Surrogate-model predictions

Formula; Method; Remark; Work of separation (WoS) [J m⁻²]
Im-3m Ta(111) on F-43m AlP(110); ML-estimated r2SCAN+rVV10; this method failed a lab check: work of separation; 3.11
Nb6C5(11-1) [C2/m]/Au(110) [Fm-3m]; ML-estimated r2SCAN+rVV10; -; 3.06
Mo3Ge(100) [Pm-3n]/Pd3P2S8(0001) [P-3m1]; ML-estimated r2SCAN+rVV10; this method failed a lab check: work of separation; 2.14
RbTbS2(10-14) [R-3m]/SrAgP(10-10) [P6_3/mmc]; ML-estimated r2SCAN+rVV10; -; 0.7
Hf5Si3(10-11) [P6_3/mcm]/Nd(0001) [P6_3/mmc]; ML-estimated r2SCAN+rVV10; -; 2.47
P21/c TaON(111) on P2/c InTaO4(11-1); ML-estimated r2SCAN+rVV10; -; 2.44
Nb2C(100) [Pnma]/Ta2Si(101) [I4/mcm]; ML-estimated r2SCAN+rVV10; -; 4.07
TaSb2(10-1) [C2/m]/NiSb2(101) [Pnnm]; ML-estimated r2SCAN+rVV10; -; 1.07
BaAg5(10-10) [P6/mmm]/HfN(100) [Fm-3m]; ML-estimated r2SCAN+rVV10; -; 1.62
Ni3N(0001) [P6_322]/RuAl2(001) [Fddd]; ML-estimated r2SCAN+rVV10; this method failed a lab check: work of separation; 4.65
ZrO2(100) [Pca2_1]/CaZnF4(001) [I4_1/a]; ML-estimated r2SCAN+rVV10; -; 2.08
Cmcm Zr3AlN(001) on Fd-3m C(111); ML-estimated r2SCAN+rVV10; this method failed a lab check: work of separation; 5.24
PtGe(001) [Pnma]/Mg(0001) [P6_3/mmc]; ML-estimated r2SCAN+rVV10; -; 1.83
VH2(111) [Fm-3m]/Cr(111) [Im-3m]; ML-estimated r2SCAN+rVV10; -; 3.24
I-4 Zr3Te(110) on F-43m ZnS(100); ML-estimated r2SCAN+rVV10; this method failed a lab check: work of separation; 3.21
Ba2SnO4(001) [I4/mmm]/As2S3(010) [P2_1/c]; ML-estimated r2SCAN+rVV10; -; 0.34